Values estimated by a neural network for real and hypothetical materials.

At the ML-r2SCAN level, Fr2NaGaF6 (Fm-3m) shows a r2SCAN gap without the coupling of 6.9 eV.
According to ML-r2SCAN+rVV10, ZrTl2Ag2Ge2Te7 (Cm) has a Debye temperature of the mean phonon frequency of 183 K.